compound; space group; functional; result
Ca2InGa8AuO14; P-1; ML-DFT (r2SCAN); shear elastic modulus 44.8 GPa
ZnBi2; I4122; ML-hybrid DFT (HSE06); electronic contribution to the dielectric constant 25.7